ML estimates for possibly hypothetical materials (not first-principles results)

ML-r2SCAN+rVV10 with HSE06 band edges gives P42/mnm SnO2(100) on P42/nmc Zn3P2(100), fit 2 a ΔEv (SnO2 relative to Zn3P2) of -3.0 eV.

ML-r2SCAN+rVV10 with HSE06 band edges gives R-3m Ca2Pt3O8(0001) deposited on Pna2_1 magnesium germanium nitride (100) a ΔEv (Ca2Pt3O8 relative to MgGeN2) of -0.4 eV.

ML-r2SCAN+rVV10 with HSE06 band edges predicts that P21/c SrNb2O6(010) on P63mc BeO(10-10) has a ΔEv (SrNb2O6 relative to BeO) of -0.2 eV.

ML-r2SCAN+rVV10 with HSE06 band edges gives Fm-3m xenon(100) deposited on F-43m gallium antimonide (100) a ΔEv (Xe relative to GaSb) of -3.8 eV.

ML-r2SCAN+rVV10 with HSE06 band edges predicts that Fm-3m strontium telluride (100) deposited on I-42d cadmium silicon arsenide (110) has a ΔEv (SrTe relative to CdSiAs2) of -0.2 eV.

ML-r2SCAN+rVV10 with HSE06 band edges gives P-3m1 hafnium disulfide (0001) deposited on R3m barium titanate (11-20) a ΔEv (HfS2 relative to BaTiO3) of 0.3 eV.

ML-r2SCAN+rVV10 with HSE06 band edges gives P2_13 zirconium oxysulfide (100) deposited on C2/m alumina(100) a ΔEv (ZrOS relative to Al2O3) of 1.9 eV.

ML-r2SCAN+rVV10 with HSE06 band edges gives P2_1/m titanium trisulfide (001) deposited on F-43m aluminum phosphide (110) a ΔEv (TiS3 relative to AlP) of 0.2 eV.

ML-r2SCAN+rVV10 with HSE06 band edges predicts that Cmcm Ta3N5(110) on Pm-3m BaZrO3(100) has a ΔEv (Ta3N5 relative to BaZrO3) of 1.6 eV.

ML-r2SCAN+rVV10 with HSE06 band edges gives I4_1/a barium molybdate (001) deposited on F-43m gallium arsenide (100) a ΔEv (BaMoO4 relative to GaAs) of -4.6 eV.

ML-r2SCAN+rVV10 with HSE06 band edges predicts that P-1 HfZrO4(110) [baddeleyite (110)] on P63/m Ba4Ta2O9(0001), fit 2 has a ΔEv (HfZrO4 relative to Ba4Ta2O9) of -0.1 eV.

ML-r2SCAN+rVV10 with HSE06 band edges gives I23 bismuth silicon oxide (110) deposited on F-43m zinc selenide (100) a ΔEv (Bi12SiO20 relative to ZnSe) of -1.3 eV.

ML-r2SCAN+rVV10 with HSE06 band edges gives F-43m SiGe(110) deposited on P-3m1 actinium oxide (0001) a ΔEv (SiGe relative to Ac2O3) of 3.0 eV.

ML-r2SCAN+rVV10 with HSE06 band edges predicts that Fd-3m Lu2Ti2O7(110) on P3221 SiO2(01-11) has a ΔEv (Lu2Ti2O7 relative to SiO2) of 0.8 eV.

ML-r2SCAN+rVV10 with HSE06 band edges predicts that Pm-3m Ca3PN(110) deposited on P-3m1 BaMg2Bi2(10-11) has a ΔEv (Ca3PN relative to BaMg2Bi2) of -0.2 eV.

ML-r2SCAN+rVV10 with HSE06 band edges predicts that R-3m barium orthovanadate (0001) deposited on Fm-3m K2Pt(110) has a ΔEv (Ba3V2O8 relative to K2Pt) of -3.1 eV.

ML-r2SCAN+rVV10 with HSE06 band edges predicts that F-43m aluminum arsenide (110) deposited on P-42_1m barium trisulfide (001), fit 2 has a ΔEv (AlAs relative to BaS3) of 0.8 eV.

ML-r2SCAN+rVV10 with HSE06 band edges gives F-43m YPtSb(110) on Pmc21 AlInN2(100) [wurtzite (11-20)] a ΔEv (YPtSb relative to AlInN2) of 2.0 eV.

ML-r2SCAN+rVV10 with HSE06 band edges gives C2/m Gd3BiO3(100) deposited on I4_1/amd yttrium phosphate (110), fit 2 (remark: 4f levels left out) a ΔEv (Gd3BiO3 relative to YPO4) of 6.1 eV.

ML-r2SCAN+rVV10 with HSE06 band edges gives P-4m2 InGaSb2(100) [zincblende (110)] on Cmc21 K2Se3(100) a ΔEv (InGaSb2 relative to K2Se3) of 1.1 eV.

ML-r2SCAN+rVV10 with HSE06 band edges gives P-42_1m barium triselenide (001) deposited on Pn-3m cuprous oxide (110) a ΔEv (BaSe3 relative to Cu2O) of -0.7 eV.

ML-r2SCAN+rVV10 with HSE06 band edges predicts that Fd-3m germanium(110) deposited on R-3c lanthanum aluminate (10-14) has a ΔEv (Ge relative to LaAlO3) of 4.3 eV.

ML-r2SCAN+rVV10 with HSE06 band edges gives Pna2_1 magnesium silicon nitride (010) deposited on I-42d CaGeN2(001) a ΔEv (MgSiN2 relative to CaGeN2) of -0.3 eV.

ML-r2SCAN+rVV10 with HSE06 band edges gives R-3m Bi2Te3(0001) on F-43m YNiSb(110) a ΔEv (Bi2Te3 relative to YNiSb) of -0.8 eV.

ML-r2SCAN+rVV10 with HSE06 band edges gives R-3m KLaO2(0001) deposited on R-3m KNdTe2(0001) (remark: 4f levels left out) a ΔEv (KLaO2 relative to KNdTe2) of -1.5 eV.

ML-r2SCAN+rVV10 with HSE06 band edges gives Pnnm osmium diphosphide (001) deposited on Pnma calcium orthogermanate (010), fit 2 a ΔEv (OsP2 relative to Ca2GeO4) of 3.2 eV.

ML-r2SCAN+rVV10 with HSE06 band edges predicts that Pm-3m potassium magnesium fluoride (100) deposited on F-43m indium phosphide (100), fit 2 has a ΔEv (KMgF3 relative to InP) of -4.6 eV.

ML-r2SCAN+rVV10 with HSE06 band edges gives Fm-3m barium oxide (100) deposited on P4/nmm strontium hydride bromide (001) a ΔEv (BaO relative to SrHBr) of 3.0 eV.

ML-r2SCAN+rVV10 with HSE06 band edges predicts that Fm-3m KF(100) on I-42d ZnGeP2(101) has a ΔEv (KF relative to ZnGeP2) of -3.8 eV.

ML-r2SCAN+rVV10 with HSE06 band edges gives Cmc2_1 bismuth metasilicate (100) deposited on P3_121 beryllium fluoride (10-10) a ΔEv (Bi2SiO5 relative to BeF2) of 3.3 eV.

ML-r2SCAN+rVV10 with HSE06 band edges gives R-3 CaSnO3(0001) on P-3m1 HfS2(0001) a ΔEv (CaSnO3 relative to HfS2) of 0.5 eV.

ML-r2SCAN+rVV10 with HSE06 band edges predicts that Fm-3m NaCl(100) on P42/mnm GeO2(100) has a ΔEv (NaCl relative to GeO2) of 1.5 eV.